These calculated values have been blurred a little, so none is exact

According to approximate r2SCAN, vacancy-mediated carbon diffusion on the oxygen sublattice in tetragonal strontium titanate (q = 0) has a migration barrier for 3D diffusion of 1.59 eV.